Machine-learning estimates, not calculations

{"formula": "Pm-3m ScAl3(111) on I4/mcm CuAl2(110)", "xc": "ML-predicted r2SCAN+rVV10", "work of separation [J/m²]": 2.36}
{"formula": "C49 ZrSi2(010)/tetragonal ZrO2(101) interface", "xc": "ML-predicted r2SCAN+rVV10", "remark": "this method failed a lab check: work of separation", "work of separation [J/m²]": 1.62}
{"formula": "bcc Cs(100)/orthorhombic GeS(100) interface", "xc": "ML-predicted r2SCAN+rVV10", "remark": "this method failed a lab check: work of separation", "work of separation [J/m²]": 0.53}
{"formula": "Pt(001) on ZrN(110) (rock salt structure)", "xc": "ML-predicted r2SCAN+rVV10", "remark": "this method has passed no lab check, and failed one on pairs that react", "work of separation [J/m²]": 4.69}
{"formula": "Pu2C3-type Y2C3(110)/tetragonal BaTiO3(100) interface", "xc": "ML-predicted r2SCAN+rVV10", "remark": "this method failed a lab check: work of separation", "work of separation [J/m²]": 3.02}
{"formula": "orthorhombic Sb2Se3(101)/cubic CaS(100) interface", "xc": "ML-predicted r2SCAN+rVV10", "work of separation [J/m²]": 0.34}
{"formula": "I4/mcm Cr5B3(101) on Pcca BiGaO3(001)", "xc": "ML-predicted r2SCAN+rVV10", "remark": "this method failed a lab check: work of separation", "work of separation [J/m²]": 2.45}
{"formula": "CsCl-type SmRh(110)/AlB2-type YbSi2(10-11) interface", "xc": "ML-predicted r2SCAN+rVV10", "work of separation [J/m²]": 2.36}
{"formula": "Pb(001) deposited on KTaO3(110)", "xc": "ML-predicted r2SCAN+rVV10", "remark": "this method failed a lab check: a work of adhesion's change between two substrates", "work of separation [J/m²]": 0.43}
{"formula": "cubic CoAl(110)/cubic Si(100) interface", "xc": "ML-predicted r2SCAN+rVV10", "remark": "this method failed a lab check: work of separation", "work of separation [J/m²]": 3.22}
{"formula": "CsCl-type ThTe(110)/tetragonal WSi2(110) interface", "xc": "ML-predicted r2SCAN+rVV10", "work of separation [J/m²]": 2.5}
{"formula": "rock-salt LuN(100)/rhombohedral NdAlO3(01-12) interface", "xc": "ML-predicted r2SCAN+rVV10", "work of separation [J/m²]": 1.06}
{"formula": "Sc(0001) deposited on NaTaO3(120)", "xc": "ML-predicted r2SCAN+rVV10", "remark": "this method failed a lab check: a work of adhesion's change between two substrates", "work of separation [J/m²]": 2.42}
{"formula": "tetragonal TiH2(112)/orthorhombic CaZrO3(010) interface", "xc": "ML-predicted r2SCAN+rVV10", "remark": "this method failed a lab check: work of separation", "work of separation [J/m²]": 1.31}
{"formula": "Pm-3m MgAu(100) on P213 RhSi(110)", "xc": "ML-predicted r2SCAN+rVV10", "work of separation [J/m²]": 2.47}
{"formula": "cubic YPt3(111)/rhombohedral GaF3(0001) interface", "xc": "ML-predicted r2SCAN+rVV10", "remark": "this method failed a lab check: work of separation", "work of separation [J/m²]": 2.68}
{"formula": "hexagonal Hf5Al3N(10-10)/tetragonal InGaP2(112) [zincblende (110)] interface", "xc": "ML-predicted r2SCAN+rVV10", "remark": "this method failed a lab check: work of separation", "work of separation [J/m²]": 2.28}
{"formula": "cubic ZrC(100)/cubic RuGe(100) interface", "xc": "ML-predicted r2SCAN+rVV10", "remark": "this method failed a lab check: work of separation", "work of separation [J/m²]": 3.19}
{"formula": "D0a TaNi3(010)/monoclinic LaNbO4(22-1) interface", "xc": "ML-predicted r2SCAN+rVV10", "remark": "this method failed a lab check: work of separation", "work of separation [J/m²]": 1.74}
{"formula": "cubic SrS(100)/cubic BaSnO3(110) interface", "xc": "ML-predicted r2SCAN+rVV10", "work of separation [J/m²]": 0.75}
{"formula": "tetragonal YSi2(001)/β′-NbRu(101) interface", "xc": "ML-predicted r2SCAN+rVV10", "work of separation [J/m²]": 3.64}
{"formula": "Fddd TiGe2(111) on P21/c HfO2(111)", "xc": "ML-predicted r2SCAN+rVV10", "remark": "this method failed a lab check: work of separation", "work of separation [J/m²]": 0.86}
{"formula": "hexagonal ScB2(0001)/tetragonal TiAl3(001) interface", "xc": "ML-predicted r2SCAN+rVV10", "work of separation [J/m²]": 5.71}
{"formula": "monoclinic Ni3Sn4(100)/hexagonal VB2(10-11) interface", "xc": "ML-predicted r2SCAN+rVV10", "work of separation [J/m²]": 3.06}